La₂Hf₂O₇(110) [Fd3̄m] covered by Ga₂O₃(011̄2) [R3̄c] by ML-r2SCAN+rVV10 with HSE06 band edges -> band offset VBM(film) − VBM(substrate) -0.48 eV
BiGaO₃–Ba₀.₅Sr₀.₅Sn₀.₅Ti₀.₅O₃ heterointerface, strained to SrTiO₃ (001) by an ML model of a dielectric-dependent hybrid + SOC (remark: this method failed a lab check) -> band offset CBM(second layer) − CBM(first layer) 0.89 eV